Neural-network predictions.

ML-r2SCAN+rVV10 run on Sr(111) on CaO(110) (rock salt structure) (remark: this method failed a lab check) finished: work of separation = 1.26 J/m^2
ML-r2SCAN+rVV10 run on Al(001)/MgWO4(−111) (wolframite structure) stack (remark: this method failed a lab check) finished: work of separation = 0.88 J/m^2
ML-r2SCAN+rVV10 run on Ni(111)/WB(112) (α-MoB structure) stack (remark: this method failed a lab check) finished: work of separation = 4.52 J/m^2
ML-r2SCAN+rVV10 run on Pb(001)/V-terminated SrVO3(001) (cubic perovskite structure) stack (remark: this method failed a lab check) finished: work of separation = 0.60 J/m^2
ML-r2SCAN+rVV10 run on Mg(0001)/Pd2Si(11−21) (Fe2P structure) stack (remark: this method failed a lab check) finished: work of separation = 2.27 J/m^2
ML-r2SCAN+rVV10 run on Be(0001)/ZnWO4(010) (wolframite structure) stack (remark: this method failed a lab check) finished: work of separation = 0.85 J/m^2
ML-r2SCAN+rVV10 run on Bi(0001)/La2O3(0001) (A-type sesquioxide structure) stack (remark: this method failed a lab check) finished: work of separation = 0.32 J/m^2
ML-r2SCAN+rVV10 run on Au(001)/SrHfO3(001) (orthorhombic perovskite structure) stack (remark: this method failed a lab check) finished: work of separation = 1.00 J/m^2
ML-r2SCAN+rVV10 run on Tl(0001)/SrF2(110) (fluorite structure) stack (remark: this method failed a lab check) finished: work of separation = 0.34 J/m^2
ML-r2SCAN+rVV10 run on Mg(0001)/Al2O3(0001) (corundum structure) stack (remark: this method failed a lab check) finished: work of separation = 1.01 J/m^2
ML-r2SCAN+rVV10 run on CoAl(110)/Ta2O5(110) (B-type pentoxide structure) stack (remark: this method failed a lab check) finished: work of separation = 1.21 J/m^2
ML-r2SCAN+rVV10 run on Ag(001)/MoC(10−11) (tungsten carbide structure) stack (remark: this method failed a lab check) finished: work of separation = 2.33 J/m^2
ML-r2SCAN+rVV10 run on Ni(111) on Re-ended ReB2(0001) (rhenium diboride structure) (remark: this method failed a lab check) finished: work of separation = 5.14 J/m^2
ML-r2SCAN+rVV10 run on Na(110)/Ti-terminated Ti2AlN(0001) (211 MAX structure) stack (remark: this method failed a lab check) finished: work of separation = 1.49 J/m^2
ML-r2SCAN+rVV10 run on Cd(0001) on Mo-ended Mo3Si(001) (A15 structure) (remark: this method failed a lab check) finished: work of separation = 2.20 J/m^2
ML-r2SCAN+rVV10 run on Cd(0001) on NiSi2(111) (fluorite structure) (remark: this method failed a lab check) finished: work of separation = 1.28 J/m^2